Learned estimates of DFT results (not first-principles results).

ThB6 (space group Pm-3m) was studied in ML-DFT-r2SCAN, where its ε_2 at 0.5 eV excluding the intraband (Drude) term equals 10.0.
Rb2Np2O7 (space group C2/c) was studied in ML-DFT-r2SCAN, where its hole density-of-states effective mass equals 26.7 mₑ.